Machine-learning estimates, not calculations

ML-predicted r2SCAN+rVV10 gives Mo5Si3(100) (I4/mcm)/Pr(0001) (P63/mmc) a work of separation (WoS) of 3.1 J m⁻².

ML-predicted r2SCAN+rVV10 gives TaMoN(001) (P4/nmm)/HfN(100) (Fm-3m) a work of separation (WoS) of 4.02 J m⁻².

ML-predicted r2SCAN+rVV10 predicts that Pd4Se(100) (P-421c)/K3AuO(110) (Pm-3m) (remark: this method failed a lab check: work of separation) has a work of separation (WoS) of 1.01 J m⁻².

ML-predicted r2SCAN+rVV10 predicts that PdAs2(110) (Pa-3)/PtGe2(010) (Pnnm) has a work of separation (WoS) of 1.95 J m⁻².

ML-predicted r2SCAN+rVV10 gives Al(111) (Fm-3m)/ZrTe2(0001) (P-3m1) a work of separation (WoS) of 0.56 J m⁻².

ML-predicted r2SCAN+rVV10 gives FeNi3(111) (Pm-3m)/CaTi2O4(001) (Cmcm) a work of separation (WoS) of 2.46 J m⁻².

ML-predicted r2SCAN+rVV10 predicts that Cu(001) on Mg-ended MgB2(0001) (aluminium diboride structure) (remark: this method has passed no lab check, and failed one on pairs that react) has an interfacial cleavage energy of 2.87 J m⁻².

ML-predicted r2SCAN+rVV10 predicts that Pt2Si(101) (I4/mmm)/TiTe2(0001) (P-3m1) has a work of separation (WoS) of 0.98 J m⁻².

ML-predicted r2SCAN+rVV10 gives P4/mmm CuAu(110) on Pnma YCuS2(100) (remark: this method failed a lab check: work of separation) a work of separation (WoS) of 1.07 J m⁻².

ML-predicted r2SCAN+rVV10 predicts that ErAs(100) (Fm-3m)/Ru4Si3(001) (Pnma) has a work of separation (WoS) of 2.33 J m⁻².

ML-predicted r2SCAN+rVV10 gives NiSb(0001) (P63/mmc)/Hf(10-10) (P63/mmc) a work of separation (WoS) of 3.93 J m⁻².

ML-predicted r2SCAN+rVV10 predicts that LaPd3(100) (Pm-3m)/Cu2ZnGeTe4(001) (I-4) (remark: this method failed a lab check: work of separation) has a work of separation (WoS) of 2.4 J m⁻².

ML-predicted r2SCAN+rVV10 gives YNi2(111) (Fd-3m)/AuI(001) (P42/ncm) (remark: this method failed a lab check: work of separation) a work of separation (WoS) of 1.97 J m⁻².

ML-predicted r2SCAN+rVV10 predicts that a Ti(0001)/Sr-terminated orthorhombic perovskite-structured SrSnO3(010) stack (remark: this method failed a lab check: a work of adhesion's change between two substrates) has an interfacial cleavage energy of 1.84 J m⁻².

ML-predicted r2SCAN+rVV10 predicts that SiS2(100) (Ibam)/PtS2(0001) (P-3m1) has a work of separation (WoS) of 0.15 J m⁻².

ML-predicted r2SCAN+rVV10 predicts that Cu2SnTe3(010) (Imm2)/Sc2Se3(001) (Fddd) (remark: this method failed a lab check: work of separation) has a work of separation (WoS) of 0.35 J m⁻².